Machine-learning estimates, not calculations

With ML-predicted r²SCAN+rVV10, we obtain for Al(111) on MoC(10−11) (tungsten carbide structure) (remark: this method has passed no lab check, and failed one on pairs that react) an interfacial cleavage energy of 3.4 J/m^2.